Estimated by a model fitted to DFT

surrogate HSE06 gives a complex of a single Li interstitial and substitutional C on the Ga site at nearest-neighbour separation in wurtzite GaN (remark: shallow levels aren't counted) a thermodynamic charge transition level (+2/+1) from the valence band of 2.86 eV.
ML-estimated HSE06 predicts that In substituting for Zn next to a Mn interstitial in B4 ZnO (remark: shallow levels aren't counted) has an energy of the +3/+2 transition above the valence band top of 1.02 eV.
ML-estimated HSE06 predicts that a complex of a vanadium interstitial defect and a Si vacancy in elemental silicon (remark: shallow levels aren't counted) has a (+/0) level relative to the valence band maximum of 0.35 eV.
estimated HSE06 predicts that the As_Al-Sn_Al pair in α-Al2O3 (remark: shallow levels aren't counted) has a -1/-3 thermodynamic level (from VBM) of 6.45 eV.
estimated HSE06 gives Nb on C's site next to interstitial Ni in 4H-SiC [P63mc] (remark: shallow levels aren't counted) a thermodynamic +2/+1 level above the valence band of 0.64 eV.
ML-predicted HSE06 gives W on the B sublattice directly beside the Al_B substitutional defect in h-BN (remark: shallow levels aren't counted) a -1/-2 thermodynamic level (from VBM) of 5.44 eV.
ML-predicted HSE06 gives C on O's site next to Se on O's site in hexagonal La2O3 (remark: shallow levels aren't counted) a +4/+2 level relative to the VBM of 2.77 eV.
estimated hybrid DFT (HSE06) gives the vanadium interstitial next to a S dopant on an O site in c-In2O3 (remark: shallow levels aren't counted) a transition level above valence band (+7/+5) of 0.08 eV.
estimated HSE06 gives the Se_O-Si_Hf pair in monoclinic HfO2 (remark: shallow levels aren't counted) a position of the +6/+4 level above the VBM of 0.68 eV.
ML-estimated HSE06 predicts that a Si atom occupying an O site paired with a vacancy on the Ti site in tetragonal SrTiO3 [I4/mcm] (remark: shallow levels aren't counted) has a (0/-2) level measured from the valence band maximum of 2.8 eV.
estimated HSE06 gives the C_N-Cr_i complex in 2H-AlN (remark: shallow levels aren't counted) a transition level above valence band (+3/+2) of 0.14 eV.
ML-estimated HSE gives the complex formed by an interstitial vanadium atom and an interstitial O atom in Ge-I (remark: shallow levels aren't counted) a (2+/1+) level relative to the valence band maximum of 0.11 eV.
ML-HSE06 gives F on As's site next to interstitial Li in zinc-blende GaAs [F-43m] (remark: shallow levels aren't counted) a (+1/-1) level measured from the valence band maximum of 0.88 eV.
surrogate HSE06 predicts that substitutional Na on the W site next to a single P atom replacing W in 2H-WSe2 [P63/mmc] (remark: shallow levels aren't counted) has a (-2/-3) level measured from the valence band maximum of 1.11 eV.
estimated HSE06 predicts that a single O atom replacing N adjacent to the Ca_Si substitutional defect in β-Si3N4 (remark: shallow levels aren't counted) has a transition level above valence band (-1/-3) of 5.41 eV.
ML-estimated HSE06 predicts that the C_i-F_i pair in zinc-blende AlAs (remark: shallow levels aren't counted) has a +1/-1 thermodynamic level (from VBM) of 0.95 eV.
estimated HSE06 gives a complex of C substituting for O and a Fe interstitial in cubic Y2O3 (remark: shallow levels aren't counted) an energy of the +8/+7 transition above the valence band top of 1.01 eV.
surrogate HSE06 predicts that the nearest-neighbour configuration of N occupying one O site and one Ag atom in place of a host Zr atom in zircon, ZrSiO4 (remark: shallow levels aren't counted) has a transition level for -1/-2 relative to the VBM of 2.47 eV.
surrogate HSE06 gives the nearest-neighbour pair of a single Al atom replacing C and the Cr interstitial in diamond (remark: shallow levels aren't counted) a location of ε(0/-1) above the valence band edge of 4.77 eV.
ML-HSE06 predicts that the F_i defect and the V_Si defect on neighbouring sites in α-quartz SiO2 (remark: shallow levels aren't counted) has a 0/-1 level, VBM-referenced of 2.59 eV.
ML-HSE06 predicts that Zr at a site normally held by Sn with an interstitial Cr atom as its nearest neighbour in alpha-SnO [P4/nmm] (remark: shallow levels aren't counted) has a transition level above valence band (+2/+1) of 0.47 eV.
ML-HSE06 predicts that In on Zr's site next to Sb on Zr's site in monoclinic ZrO2 (remark: shallow levels aren't counted) has a +2/+1 ionization level above the VBM of 0.26 eV.
ML-estimated HSE06 gives C at an interstitial site next to the Mn interstitial in cubic Sc2O3 [Ia-3] (remark: shallow levels aren't counted) a -1/-2 charge-state transition energy above the VBM of 4.9 eV.
estimated HSE06 gives the 1NN complex of N substituting for O with substitutional Mg on the Sn site in rutile SnO2 [P42/mnm] (remark: shallow levels aren't counted) a (0/-2) level measured from the valence band maximum of 1.97 eV.